Estimates, from a fitted model

For each compound: ML-estimated enthalpy of formation from the elements [eV/atom]; ML-estimated melting temperature [K]; ML-estimated total thermal conductivity [W m⁻¹ K⁻¹]; ML-estimated volume per atom [Å³ per atom]; ML-estimated Debye temperature [K]
Si₄Ni₉B₂, -0.47 1388 19 10.44 441
EuFO, -3.81 2060 4.6 13.79 358
Ru₃Se₄, -0.38 1308 3.7 17.91 282
PrTi3, 0.00 1474 5.7 21.1 273
LiRuO₂, -1.51 1481 7.2 9.37 461
Li₃As₇, -0.34 789 2.3 21.6 269
LaPO₃, -3.23 1647 3.2 13.80 386
HfSeO7F6, -1.59 453 1.4 15.23 211
KSrGaF₆, -3.44 1212 2.1 15.13 320
TiMn, -0.27 1671 23 14.03 434
NaSrSe, -1.46 1394 2.0 28.8 232
Pr3Cd22, -0.22 977 25 22.6 215
KMn₂HSe₂O₇, -1.52 1000 1.5 14.27 315
Al₃In₅, 0.01 543 100 22.5 176
Ti₃Ni₅, -0.40 1468 11 12.74 366
Na₀.₁₆Fe₁.₈₄N₀.₉₁, -0.14 1437 7.7 10.57 458